Estimates for ideal, clean interfaces

{"formula": "titanium diselenide (0001)/tin diselenide (0001) interface", "xc": "ML-estimated r2SCAN+rVV10", "remark": "this method failed a lab check: work of separation", "interfacial work of separation [J/m^2]": 0.28}
{"formula": "nickel diantimonide (010)/Cu3Au(110) interface", "xc": "ML-estimated r2SCAN+rVV10", "interfacial work of separation [J/m^2]": 2.19}